formula & theory & unrelaxed W$_{sep}$ [J/m²] \\
\hline
monolayer Sb$_2$Te$_3$ on a ZrSiS electrode & ML-r2SCAN+rVV10 & 0.3 \\
monolayer PtSe2 on HfTe2 & ML-r2SCAN+rVV10 & 0.2 \\
monolayer h-BN on a Cu$_3$Au(111) electrode & ML-r2SCAN+rVV10 & 0.4 \\
monolayer PdSe$_2$ on a TiN(100) electrode & ML-r2SCAN+rVV10 & 1.4 \\
monolayer phosphorene on a Ta$_2$Se electrode & ML-r2SCAN+rVV10 & 0.4 \\
monolayer BiOCl on a Fe(110) electrode & ML-r2SCAN+rVV10 & 0.6 \\
monolayer PtTe2 on Zr(0001) & ML-r2SCAN+rVV10 & 2.2 \\
monolayer GaTe on an AuAl$_2$(111) electrode & ML-r2SCAN+rVV10 & 0.4 \\
monolayer MoSi$_2$N$_4$ on a TiTe$_2$ electrode & ML-r2SCAN+rVV10 & 0.3 \\
monolayer MoTe$_2$ on a Fe(100) electrode & ML-r2SCAN+rVV10 & 1.2 \\
monolayer HfS$_2$ on a Sc(0001) electrode & ML-r2SCAN+rVV10 & 2.7 \\
monolayer GeSe on an Au(110) electrode & ML-r2SCAN+rVV10 & 1.1 \\
monolayer PtS$_2$ on a Co(0001) electrode & ML-r2SCAN+rVV10 & 1.6 \\
monolayer arsenene on PdBi2 & ML-r2SCAN+rVV10 & 0.3 \\
monolayer HfSe2 on NiAl(110) & ML-r2SCAN+rVV10 & 0.5 \\
monolayer SnSe$_2$ on an Au(111) electrode & ML-r2SCAN+rVV10 & 0.8 \\